ML estimates for materials that may not exist (not calculations):

Calculations on Cu2CdGeS4 (Pmn21) with ML-r2SCAN+rVV10 and HSE06 yield an ionic dielectric constant ε_ion of 2.35.
With ML-r2SCAN+U and HSE06, we obtain for hexagonal Zn2Mn3S8 (P6_3mc, no. 186) an ionic dielectric constant ε_ion of 5.0.
With ML-PBEsol+U, we obtain for cubic LuSi4NiO9 (Fm-3m, no. 225) an ionic dielectric constant ε_ion of 5.1.
Calculations on monoclinic Sc2CrO6 (C2/c, no. 15) with ML-r²SCAN yield an ionic dielectric constant ε_ion of 13.5.
With ML-r²SCAN, we obtain for CaBe14ZnO16 (P4/mmm) an ionic dielectric constant ε_ion of 7.9.
Calculations on orthorhombic Mg2CdSe3 (Fdd2, no. 43) with ML-r²SCAN yield an ionic dielectric constant ε_ion of 2.80.
Calculations on monoclinic ordered CdSi0.875Ge0.125As1.5P0.5 (C2, no. 5) with ML-r²SCAN yield an ionic dielectric constant ε_ion of 2.51.
Calculations on orthorhombic RaLa2O4 (Cmcm, no. 63) with ML-r²SCAN yield an ionic dielectric constant ε_ion of 24.0.
With ML-r²SCAN, we obtain for tetragonal ordered CdSn0.5Ge0.5As2 (I4/mmm, no. 139) an ionic dielectric constant ε_ion of 6.0.
With ML-r2SCAN+U and HSE06, we obtain for tetragonal TeSiFeO5 (P4/nbm, no. 125) an ionic dielectric constant ε_ion of 8.3.
With ML-r2SCAN+U and HSE06, we obtain for Mg7NiO8 (P4/mmm) an ionic dielectric constant ε_ion of 6.6.
With ML-r2SCAN+U and HSE06, we obtain for trigonal ordered MnMo0.5W0.5PtO6 (P-31c, no. 163) an ionic dielectric constant ε_ion of 19.1.
With ML-r²SCAN, we obtain for Cu2MgSnSe4 (I-42m) an ionic dielectric constant ε_ion of 2.28.
Calculations on tetragonal Ca3Zn4Ga10Sb6O31 (P4/nmm, no. 129) with ML-r2SCAN and HSE06 yield an ionic dielectric constant ε_ion of 10.5.
Calculations on cubic LaAlO3 (Pm-3m, no. 221) with ML-r²SCAN yield an ionic dielectric constant ε_ion of 30.2.
Calculations on ThZr2N4 (Pnma) with ML-r²SCAN yield an ionic dielectric constant ε_ion of 59.